Estimates, from a fitted model

For each compound: ML-estimated energy gap [electron-volts]; ML-estimated shear modulus [GPa]
Zn<sub>0.66</sub>Cd<sub>2.34</sub>P<sub>2</sub>: 0.8 26.0
orthorhombic GdCO<sub>3</sub> (No. 62): 5.2 48.3
Y<sub>0.1</sub>Al<sub>0.9</sub>N: 5.1 100
FeSi<sub>4</sub>As<sub>4</sub>: 0.9 66
Sr<sub>3</sub>Y<sub>1.52</sub>Co<sub>0.48</sub>O<sub>6</sub>: 2.8 59
Al<sub>2</sub>Zr<sub>2</sub>RbP<sub>9</sub>O<sub>30</sub>: 6.4 39.2
AlS4TiTl: 1.5 14.9
TlAsSnS<sub>4</sub>: 1.9 11.5
CrZnO<sub>2</sub>: 2.5 59
Cs2SnBr5.74I0.26: 2.7 6.0
monoclinic RbSiAsS<sub>5</sub> (No. 14): 2.6 10.3
Pr3Si6N10.89As0.11: 3.8 98
MnCo0.5Ni0.5O3 (R-3): 1.4 78
Mo<sub>2</sub>NdKO<sub>8</sub>: 3.9 27.3
In<sub>2</sub>BaTe<sub>4</sub>: 1.5 13.5
EuHBr<sub>0.85</sub>Cl<sub>0.15</sub>: 2.4 20.4